Estimated by a model fitted to DFT

At the ML-estimated r2SCAN level, the -5 state of Hf-site In with an adjacent Hf vacancy in HfO2 [Pca21] (polar orthorhombic) shows a migration barrier of 2.41 eV.

At the ML-HSE06 level, Hf hopping via vacancies in ZrO2 [P42/nmc] (tetragonal, on Zr's site, paired with a vacancy of Zr, charge -4) shows a migration enthalpy of 3.3 eV.

At the surrogate HSE06 level, interstitial Mg with charge +2 in 4H-SiC shows a hopping barrier for long-range diffusion of 2.38 eV.

At the ML-HSE06 level, mobile interstitial B in charge state -1 in Y2O3 [Ia-3] (bixbyite) shows a migration barrier of 1.86 eV.

At the ML-estimated HSE06 level, Be migration by the interstitial mechanism in Y3Al5O12 [Ia-3d] (garnet, charge +2) shows a migration enthalpy of 0.85 eV.

At the estimated r2SCAN level, Sb interstitial [+5] in quartz-type GeO2 shows a kinetic barrier to long-range diffusion of 1.67 eV.

According to surrogate r2SCAN, K_Ge bound to a nearest-neighbour Ge vacancy carrying total charge +1 in germanium has a migration barrier of 2.22 eV.

At the estimated HSE06 level, migration of interstitial H in ZnTe [F-43m] (zinc-blende, charge -1) shows a migration barrier of 0.88 eV.

According to ML-predicted r2SCAN, C(i)(0) in AlN [P63mc] (wurtzite) has a kinetic barrier to long-range diffusion of 1.83 eV.

According to surrogate r2SCAN, mobile interstitial Pt carrying total charge +1 in θ-Al2O3 has a migration barrier of 0.63 eV.

According to estimated r2SCAN, the -2 state of the W_Zn–V_Zn complex in zinc-blende ZnS has an activation energy for migration of 1.77 eV.

According to surrogate HSE06, N atom at an interstitial site carrying total charge 0 in Si [Fd-3m] (diamond-cubic) has a long-range migration barrier of 1.1 eV.

At the ML-predicted r2SCAN level, Y migration by the interstitial mechanism in La2O3 [P-3m1] (hexagonal, charge +3) shows an activation energy for migration of 1.67 eV.

At the estimated HSE06 level, Sr atom at an interstitial site in charge state +2 in wurtzite GaN shows a migration energy of 1.12 eV.